ML estimates for materials that may not exist (not simulated directly).

MnNi(PO4)2 (space group Pmn21), (100) surface, from the bulk band edges by ML-r2SCAN+U → valence band maximum below the vacuum level 8.37 eV
Sr$_2$BiIrO$_6$ (space group R$\bar{3}$), (11$\bar{2}$0) face, from the bulk band edges by ML-r2SCAN → valence band maximum below the vacuum level 4.58 eV
TlSrNb$_2$O$_6$F (space group Immm), (001) face, from the bulk band edges by ML-r2SCAN → valence band maximum below the vacuum level 5.75 eV
RaAgSeF (space group P4/nmm), (101) face, from the bulk band edges by ML-HSE06 → valence band maximum below the vacuum level 4.47 eV
Gd$_4$CON$_2$ (space group I$\bar{4}$2m), (101) face, from the bulk band edges by ML-r2SCAN → valence band maximum below the vacuum level 2.81 eV
CaO$_2$ (space group Immm), (001) face, from the bulk band edges by ML-r2SCAN+rVV10 → valence band maximum below the vacuum level 5.29 eV
La6WSe12 (space group R-3), (11-20) surface, from the bulk band edges by ML-r2SCAN → valence band maximum below the vacuum level 4.25 eV
SO$_2$ (space group P4$_1$2$_1$2), (001) face, from the bulk band edges by ML-HSE06 → valence band maximum below the vacuum level 8.64 eV
CaTi$_2$O$_5$ (space group P$\bar{1}$), (100) face, from the bulk band edges by ML-r2SCAN → valence band maximum below the vacuum level 7.16 eV
BAs (space group C2/m), (40$\bar{1}$) face, from the bulk band edges by ML-HSE06 → valence band maximum below the vacuum level 5.06 eV
ordered Cs$_{0.5}$Na$_{3.5}$CoO$_3$ (space group C2/m), (001) face, from the bulk band edges by ML-HSE06 → valence band maximum below the vacuum level 2.60 eV
B$_3$S$_3$F$_3$ (space group P6$_3$/m), (10$\bar{1}$0) face, from the bulk band edges by ML-r2SCAN → valence band maximum below the vacuum level 7.42 eV
AgPSO$_6$ (space group P312), (0001) face, from the bulk band edges by ML-HSE06 → valence band maximum below the vacuum level 5.78 eV
BaZnO$_2$ (space group Pnma), (103) face, from the bulk band edges by ML-r2SCAN → valence band maximum below the vacuum level 4.64 eV
Ba$_4$SnP$_4$ (space group P4$_2$/nmc), (101) face, from the bulk band edges by ML-r2SCAN → valence band maximum below the vacuum level 2.86 eV
ZnGeP$_2$ (space group R$\bar{3}$), (10$\bar{1}$0) face, from the bulk band edges by ML-HSE06 → valence band maximum below the vacuum level 5.40 eV
MgAl$_2$GeO$_6$ (space group R$\bar{3}$), (0001) face, from the bulk band edges by ML-r2SCAN → valence band maximum below the vacuum level 5.84 eV
K$_2$RuI$_6$ (space group C2/m), (11$\bar{1}$) face, from the bulk band edges by ML-r2SCAN+rVV10 → valence band maximum below the vacuum level 5.70 eV
Sr$_3$ZnTa$_2$O$_9$ (space group P$\bar{3}$m1), (01$\bar{1}$4) face, from the bulk band edges by ML-r2SCAN → valence band maximum below the vacuum level 6.29 eV
LaBi$_{16}$Sc$_{15}$O$_{48}$ (space group R3), (01$\bar{1}$5) face, from the bulk band edges by ML-HSE06 → valence band maximum below the vacuum level 6.39 eV
celsian-type BaAl$_2$Ge$_2$O$_8$, (310) face, from the bulk band edges by ML-HSE06 → valence band maximum below the vacuum level 8.60 eV
Mg$_2$Zn$_4$MoN$_6$ (space group P312), (11$\bar{2}$2) face, from the bulk band edges by ML-r2SCAN → valence band maximum below the vacuum level 4.48 eV
ordered Cd$_{0.25}$Zn$_{0.75}$Se (space group P2$_1$), (102) face, from the bulk band edges by ML-HSE06 → valence band maximum below the vacuum level 6.26 eV
BaCaSi (space group Pnma), (101) surface, from the bulk band edges by ML-HSE06 → valence band maximum below the vacuum level 2.53 eV
SrBaCoF$_7$ (space group Pnma), (100) face, from the bulk band edges by ML-HSE06 → valence band maximum below the vacuum level 9.21 eV
InAuF$_6$ (space group R$\bar{3}$), (11$\bar{2}$0) face, from the bulk band edges by ML-r2SCAN+U → valence band maximum below the vacuum level 9.80 eV
Rb$_2$F$_{13}$ (space group P$\bar{1}$), (001) face, from the bulk band edges by ML-HSE06 → valence band maximum below the vacuum level 9.18 eV
Ba$_6$ZrS$_8$ (space group Fm$\bar{3}$m), (100) face, from the bulk band edges by ML-r2SCAN+rVV10 → valence band maximum below the vacuum level 4.69 eV
RaCaV$_2$O$_7$ (space group Pnma), (101) face, from the bulk band edges by ML-r2SCAN → valence band maximum below the vacuum level 7.15 eV
Ra$_7$Th(BO$_3$)$_6$ (space group R$\bar{3}$), (11$\bar{2}$6) face, from the bulk band edges by ML-HSE06 → valence band maximum below the vacuum level 5.40 eV
YAlN$_2$ (space group Pna2$_1$), (100) face, from the bulk band edges by ML-HSE06 → valence band maximum below the vacuum level 4.00 eV
BiSbTe$_3$ (space group P2$_1$/m), (10$\bar{1}$) face, from the bulk band edges by ML-r2SCAN+rVV10 → valence band maximum below the vacuum level 5.08 eV